Crystal & Space group & Method & Work function [eV] \\
\hline
tetragonal YPd$_{6}$Ga (102) surface & P4/mmm & ML-r²SCAN & 4.24 \\
monoclinic Ba$_{2}$SZn$_{2}$ (001) surface & C2/m & ML-r²SCAN & 2.34 \\